AlO(OH) (aluminium oxide hydroxide) (P6$_3$mc, hexagonal) | ML-r2SCAN+rVV10 | electron band mass 0.44 mₑ
MgS(100)/ZnGa$_2$O$_4$(110) interface | ML-r2SCAN+rVV10 with HSE06 band edges | valence band step from ZnGa$_2$O$_4$ to MgS 1.88 eV